Crystal; Symmetry; Functional; Result
Si20H22F4O6S2; C2; ML-r2SCAN+rVV10 shifted to the HSE06 gap; estimated absorption onset energy minus bandgap 0.098 eV
GaNbO4; P2/c; ML-r²SCAN; ionic contribution to the dielectric constant 19.3
AlRhCa4; P4/nmm; ML-GGA-PBEsol; cell volume per atom 30.2 Å^3/atom
Ca2NCl; R-3m; ML-r²SCAN; elastic constant C33 102 GPa
Sn2AlCa4Sr17; Pnma; ML-r²SCAN; Im ε_inter at ħω = 1 eV 27.3
Cu2La2Ba3; C2/m; ML-r²SCAN; cohesive energy of the solid 3.11 eV/atom
Nb3IrSe8; C2/c; ML-r2SCAN+rVV10; binding energy per atom relative to free atoms (SOC included) 4.85 eV/atom
Ca6CeIn4SiGe2Bi2; C2/m; ML-r²SCAN; Im ε_inter at ħω = 5 eV 6.08
IrRh4Mo; Cmmm; ML-r²SCAN; elastic constant C33 485 GPa
Cr4Ga2O9; C2/c; ML-r2SCAN+U; vibrational Helmholtz free energy at 50 K 77.2 meV atom⁻¹
Co6NiW; C2/m; ML-r²SCAN; asymptotic Curie temperature 970 K
Ga2In2Zn2Zr9; P4/mmm; ML-r²SCAN; elastic constant C13 83 GPa
ZrBe8Si7As4P12; P1; ML-HSE06; cell volume per atom 17.5 Å^3/atom
InNiCa6; I4/mmm; ML-r²SCAN; reflectance at 550 nm 61.9 %
Ga4La2Ba; Immm; ML-r²SCAN; Im ε_inter at ħω = 1.5 eV 19.6
Au6MnZn2; C2/m; ML-r²SCAN; density of states at the Fermi level 0.280 per eV per atom